Sr₂₀.₈Si₁₄.₃Ta₅.₇O₅₀.₃N₈.₉ glass; ML-HSE06 (remark: a learned potential made the glass); estimated bandgap energy with band tails included: 4.3 eV
Mg8AgAu2 [Immm], (110) surface; ML-r²SCAN; γ_surf: 0.9 J/m2
Zr5AsS4 [R3m]; ML-r²SCAN; estimated VBM–CBM gap: 0.0 eV
Ga2SbSe4 [P4/nnc], interstitial H; ML-DD-RSH-CAM (remark: further charges may be stable); acceptor ionization energy (−/0): 1.6 eV
Y₂MgF₈ [C2/m], vanadium-for-Mg substitution; ML-r2SCAN with HSE06 band edges (remark: further charges may be stable); ε(0/+) − Ev: 5.2 eV
(010) KNiH₉C₂O₁₀ surface [P-1]; ML-r2SCAN+U; γ_surf: 0.3 J/m2
Hg25Mg7Se8S24 [R3m]; ML-r2SCAN+rVV10; static dielectric constant: 17
HfO(SO₄) [C2/c], (110) surface, from the bulk band edges; ML-HSE06; ionization potential: 10.2 eV
Ag5Sn2Te7 [C2]; ML-r2SCAN+rVV10; formation enthalpy: -0.1 eV per atom
rhenium(0001) on tantalum pentoxide (111); ML-r2SCAN+rVV10 (remark: this method failed a lab check); reversible work per unit area to separate the interface into two free surfaces: 1.5 J/m2
Ca₄SrO₅ [I4]; ML-r²SCAN; ion-clamped dielectric constant: 3.5
Na5FeGe4O9 [C2/m]; ML-r2SCAN, without spin-orbit coupling, over all directions; electron effective mass m*: 0.8 m_e
ScVB₂ [R-3m]; ML-HSE06; estimated VBM–CBM gap: 0.0 eV
InCa3RhO6 [I4mm]; ML-r²SCAN; electron effective mass m*: 0.5 m_e
Ge-Ta-O glass (cation ratio Ge:Ta = 51:49); ML-r2SCAN with HSE06's shift (remark: a learned potential made the glass; this method failed a lab check); estimated Eg (Tauc): 5.0 eV
(100) Y₂CoInC surface [P4/mmm]; ML-r²SCAN; γ_surf: 1.5 J/m2
junction between InAs₀.₁₈₇₅P₀.₈₁₂₅ and Zn₀.₅Cd₀.₅S grown on GaAs(110); ML-HSE06+SOC (remark: this method failed a lab check); conduction band offset Ec(Zn₀.₅Cd₀.₅S) − Ec(InAs₀.₁₈₇₅P₀.₈₁₂₅): 0.0 eV
amorphous In33Ga27Si21Sn19 oxide; ML-r2SCAN+rVV10 (remark: a learned potential made the glass); E: 102 GPa
Nd₂CuTaO₆ [P2₁/c]; ML-r2SCAN+U; modulus of rigidity: 45 GPa
Ta5As4 on c-BN(110); ML-r²SCAN; interfacial energy: 3.8 J/m2
(Ti₀.₇₅Ge₀.₁₉Si₀.₀₆)O₂ glass; ML-r²SCAN (remark: a learned potential made the glass); static dielectric constant: 20
palladium(110)/ML titanium trisulfide contact; ML-r2SCAN+rVV10 with HSE06 band edges (remark: this method failed a lab check); ΦBn: 0.3 eV
CaNi₃Cu₂ [P6/mmm]; ML-r²SCAN; plasma energy ħω_p: 4.0 eV
TlMnPO4 [C2/c], neutral O vacancy, O-rich; ML-r²SCAN; E_form: 4.5 eV